Values estimated by a neural network for known or invented materials:

Task: estimate the ML-r2SCAN result for Ho2Ni6GaCr9 (P6/mmm, #191).
Answer: ρ(300 K) 86 uOhm cm

Task: estimate the ML-r²SCAN+rVV10 with HSE06 band edges result for a vacant S site (Vac(S)) in ordered WSe0.5S1.5 (P3m1, #156) (remark: further charges may be stable).
Answer: (0/1-) defect level above the top of the valence band 1.04 eV